# ML estimates (not first-principles results)

Ta(110) on La2SiO5(−101) (X1 oxyorthosilicate structure)
functional: ML-r2SCAN+rVV10 with HSE06 band edges
Schottky barrier to the conduction band: 2.02 eV

Hf (P63/mmc), dilute Ba solute
functional: ML-r2SCAN
impurity solution energy relative to its pure element: 3.07 eV

Fe2Rh5Si (Pbam), (041) surface
functional: ML-RPBE
H adsorption energy (RPBE): -0.55 eV

Cu2ThAs2 (P-3m1)
functional: ML-r2SCAN
high-frequency relative permittivity: 21.3

amorphous SiO2/HfO2 with a mixed-oxide dipole layer (75% Tb, 25% Eu)
functional: ML-r2SCAN
remark: a learned potential made the glass; this method failed a lab check; the HfO2 is largely crystalline
gate threshold voltage shift: -0.425 V

BaSi7N10 (Pc), Sb substituting for Si (Sb_Si)
functional: ML-r2SCAN with HSE06 band edges
remark: further charges may be stable
E(1+/0) - E_VBM: 3.22 eV

(105)-oriented Ba5Se4Te surface (Immm), from the bulk band edges
functional: ML-HSE06
VBM depth below vacuum: 4.80 eV

Ti7NbC8 (Fm-3m)
functional: ML-r2SCAN
remark: without LO-TO splitting
highest-frequency Γ mode without LO–TO splitting: 731 cm^-1

melt-quenched amorphous Zn0.88Al0.12O1.06
functional: ML-r2SCAN
remark: a learned potential made the glass
zero-frequency dielectric constant: 11.5

Au2Bi contact on 4H-SiC (000-1)
functional: ML-r2SCAN with HSE06 band edges
remark: this method failed a lab check
Schottky barrier to the conduction band: 1.34 eV

(10-1)-oriented AgB4O6F surface (C2), from the bulk band edges
functional: ML-HSE06
VBM depth below vacuum: 8.17 eV

melt-quenched amorphous Ge0.52As0.08Sb0.25Se0.15
functional: ML-r2SCAN with HSE06's shift
remark: a learned potential made the glass; this method failed a lab check
predicted optical band gap E_g from the Tauc plot: 0.29 eV

AlB2-type YSi2 (10-10) contact to orthorhombic Zr3N4 (100)
functional: ML-r2SCAN+rVV10 with HSE06 band edges
remark: this method failed a lab check
Schottky barrier to the conduction band: 0.14 eV

PtLaSi (P2_13)
functional: ML-r2SCAN
bulk resistivity at room temperature: 114 μΩ-cm

bilayer NbMoS4
functional: ML-r2SCAN+rVV10
remark: this method failed a lab check
ideal work of separation: 0.379 J/m²

vanadyl arsenate (P2_1/c)
functional: ML-r2SCAN+rVV10
remark: without LO-TO splitting
highest-frequency Γ mode without LO–TO splitting: 1046 cm^-1

scandium(III) selenide (Fddd), Zr substituting for Sc (Zr_Sc)
functional: ML-DD-RSH-CAM
remark: further charges may be stable
E(0/1-) - E_VBM: 1.90 eV

(100)-oriented AlIr5Ti6 surface (Immm)
functional: ML-r2SCAN
work function Φ: 4.38 eV

La5Si3 contact on 6H-SiC (0001)
functional: ML-r2SCAN with HSE06 band edges
remark: this method failed a lab check
Schottky barrier to the conduction band: 0.83 eV

Al3Mo4Ta2C3 (C2/c)
functional: ML-r2SCAN
plasma frequency ω_p: 3.58 eV

melt-quenched amorphous silicon boron calcium oxynitride (B/(Si+B+Ca) = 0.27, Ca/(Si+B+Ca) = 0.04, N/(N+O) = 0.14)
functional: ML-r2SCAN with HSE06's shift
remark: a learned potential made the glass; this method failed a lab check
predicted optical band gap E_g from the Tauc plot: 6.07 eV

P12O25 (P2_1/m)
functional: ML-r2SCAN+rVV10
remark: without LO-TO splitting
highest-frequency Γ mode without LO–TO splitting: 1382 cm^-1

Zn2AuCa (Cmcm)
functional: ML-r2SCAN
formation energy per atom: -0.49 eV per atom

Cu4Si8HgPd3O24 (Pc)
functional: ML-r2SCAN+U+rVV10
K_0: 69 GPa

CdLi2Se2 (P-3m1)
functional: ML-r2SCAN+rVV10
formation energy per atom: -1.11 eV per atom

ZnTe/GaPSb (75% Sb) interface, strained to GaSb (001)
functional: ML-HSE06 with spin–orbit coupling
remark: this method failed a lab check
valence band discontinuity ΔE_v (positive if higher in ZnTe): -0.65 eV

antiperovskite K3AuO (110)/hexagonal ZnO (10-10) heterojunction
functional: ML-r2SCAN+rVV10 with HSE06 band edges
valence band discontinuity ΔE_v (positive if higher in K3AuO): 1.84 eV

MgCuF4 (I4/mcm)
functional: ML-HSE06
predicted band-gap energy: 5.45 eV

Ni (001) deposited on TiSi (110)
functional: ML-r2SCAN+rVV10
remark: this method failed a lab check
work of separation W_sep: 4.09 J/m²

RuB2 contact on Ge (110)
functional: ML-r2SCAN with HSE06 band edges
remark: this method failed a lab check
Schottky barrier to the conduction band: 0.54 eV

Au4AgCu3 (Pmmm)
functional: ML-r2SCAN
predicted band-gap energy: 0.00 eV

cubic CsCl (110)/tetragonal BaTe2 (100) heterojunction
functional: ML-r2SCAN+rVV10 with HSE06 band edges
valence band discontinuity ΔE_v (positive if higher in CsCl): -3.71 eV